This document contains no calculations or measurements, only machine-learned estimates of what each named method would give. Some random noise has been added.

The short answer is that the ML-estimated r2SCAN meta-GGA segregation energy (best interface site versus semiconductor bulk, negative values favour pile-up) for an interface between Ni3Si and Ge(110) containing a substitutional Ga atom (remark: an idealized interface) is -0.5 eV.
For one Au atom in an interstitial position in the interfacial region of Na (bcc)/Si(100) (remark: an idealized interface), the bulk-to-interface segregation energy expected from ML-estimated r2SCAN meta-GGA is about -3.1 eV.
The ML-estimated r2SCAN meta-GGA functional places the interface segregation energy (referenced to the dopant inside the semiconductor, negative if the best interface site attracts it) for the Y/Ge(100) heterointerface hosting the Al interstitial (remark: an idealized interface) at -3.02 eV.
ML-estimated r2SCAN meta-GGA minimum segregation energy (interface minus semiconductor interior, at the most favourable site) for an interface between CaSi and Ge(110) containing substitutional Se on the Ge site (remark: an idealized interface): -2.3 eV.
The ML-estimated r2SCAN meta-GGA value of the dopant segregation energy (best interface site relative to the semiconductor interior, negative if the interface is preferred) for substitutional Sb on the Si site at the interface between a-Y0.6B0.4O1.5 and Si(100) (remark: an idealized interface; a learned potential made the glass) is -0.3 eV.
